Predictions of a model fitted to DFT for known or invented materials

[ML-r2SCAN] BiAlGe3O9 (R-3), (0001) surface: ionization energy = 5.26 eV
[ML-r2SCAN] NbTeSeI₂ (100) (P2₁/c, no. 14): ionization energy = 5.38 eV
[ML-r²SCAN+U] MgNi₂Sb₂O₈ (100) (P2₁/c, no. 14): ionization energy = 7.02 eV
[ML-r2SCAN] C₈H₁₅NO₂ (011) (P1̄, no. 2): ionization energy = 5.53 eV
[ML-r²SCAN+rVV10] CoCaSSe (101̄0) (P6₃mc, no. 186): ionization energy = 5.07 eV
[ML-r2SCAN] IrRhNdLaO₆ (101) (P2₁, no. 4) (remark: 4f levels left out): ionization energy = 3.52 eV
[ML-r²SCAN+rVV10] CaGe₂B₂O₈ (11̄0) (P1̄, no. 2): ionization energy = 6.55 eV
[ML-r2SCAN] WAl₂N₄ (211) (Fd3̄m, no. 227): ionization energy = 5.44 eV